# Neural-network predictions for possibly hypothetical materials

ML-r²SCAN+rVV10 run on a-La16Sr14.7Hf10.2O59.1 (remark: a learned potential made the glass) finished: Young's modulus = 76 GPa
ML-r²SCAN+rVV10 run on a-Al26.4Ti11.3O62.3 (remark: a learned potential made the glass) finished: Young's modulus = 151 GPa
ML-r²SCAN run on a-CoCH (atomic ratio Co:C:H = 72:6:22) (remark: a learned potential made the glass; the modulus is about 15% above a fully relaxed glass's) finished: Young's modulus = 148 GPa
ML-r²SCAN+rVV10 run on amorphous Hf75Zr21Al4 oxide (remark: a learned potential made the glass) finished: Young's modulus = 149 GPa
ML-r²SCAN+rVV10 run on a-Ba17.3Si11.5B8.6La3.7O58.8 (remark: a learned potential made the glass) finished: Young's modulus = 49.0 GPa
ML-r²SCAN+rVV10 run on a-Al29.19W6.13P0.72O63.96 (remark: a learned potential made the glass) finished: Young's modulus = 118 GPa
ML-r²SCAN+rVV10 run on a-Sn24Hf9.3O66.7 (remark: a learned potential made the glass) finished: Young's modulus = 134 GPa
ML-r²SCAN+rVV10 run on a-Si–Zr–B–O–N (24.6 at.% Si, 9.4 at.% Zr, 2.2 at.% B, 48.5 at.% O and 15.3 at.% N) (remark: a learned potential made the glass) finished: Young's modulus = 100 GPa
ML-r²SCAN+rVV10 run on a-Si16.8B10.3Al9.5O63.4 (remark: a learned potential made the glass) finished: Young's modulus = 60 GPa
ML-r²SCAN+rVV10 run on amorphous Zn43La24Sr17Ta16 oxide (remark: a learned potential made the glass) finished: Young's modulus = 79 GPa
ML-r²SCAN+rVV10 run on a-Hf–Lu–O–N (31.9 at.% Hf, 2.8 at.% Lu, 60.1 at.% O and 5.2 at.% N) (remark: a learned potential made the glass) finished: Young's modulus = 152 GPa
ML-r²SCAN+rVV10 run on a-W17.78Y10.5Zr0.87O70.85 (remark: a learned potential made the glass) finished: Young's modulus = 53 GPa
ML-r²SCAN+rVV10 run on a-BC:H (59 at.% B, 35 at.% C and 6 at.% H, density 2.496 g/cm³) (remark: a learned potential made the glass) finished: Young's modulus = 359 GPa
ML-r²SCAN+rVV10 run on glassy Lu₀.₅₉Mg₀.₄₁O₁.₂₉₅ (remark: a learned potential made the glass) finished: Young's modulus = 121 GPa
ML-r²SCAN run on amorphous AlBaZrSi alloy (atomic ratio Al:Ba:Zr:Si = 52:29:7:12) (remark: a learned potential made the glass; the modulus is about 15% above a fully relaxed glass's) finished: Young's modulus = 44.4 GPa
ML-r²SCAN+rVV10 run on amorphous Ti66Ge23Nb11 oxide (remark: a learned potential made the glass) finished: Young's modulus = 97 GPa
ML-r²SCAN+rVV10 run on amorphous Si65W35 oxide (remark: a learned potential made the glass) finished: Young's modulus = 47.1 GPa
ML-r²SCAN+rVV10 run on a-Hf14Nb10.8Sr10.1O65.1 (remark: a learned potential made the glass) finished: Young's modulus = 87 GPa
ML-r²SCAN+rVV10 run on a-Zr19.4Zn17Ga3.2O60.5 (remark: a learned potential made the glass) finished: Young's modulus = 117 GPa
ML-r²SCAN+rVV10 run on a-In19.2P9.4Si4Zn3.6O63.8 (remark: a learned potential made the glass) finished: Young's modulus = 82 GPa
ML-r²SCAN run on amorphous CoFeTaY alloy (atomic ratio Co:Fe:Ta:Y = 65:15:12:8) (remark: a learned potential made the glass; the modulus is about 15% above a fully relaxed glass's) finished: Young's modulus = 133 GPa
ML-r²SCAN run on amorphous WZrFe alloy (atomic ratio W:Zr:Fe = 79:17:4) (remark: a learned potential made the glass; the modulus is about 15% above a fully relaxed glass's) finished: Young's modulus = 170 GPa
ML-r²SCAN+rVV10 run on a-Ge15.1In14.4Sn4.7Ga1.8O64 (remark: a learned potential made the glass) finished: Young's modulus = 95 GPa
ML-r²SCAN+rVV10 run on glassy Zn₀.₄₈In₀.₂₈Al₀.₂₄O₁.₂₆ (remark: a learned potential made the glass) finished: Young's modulus = 104 GPa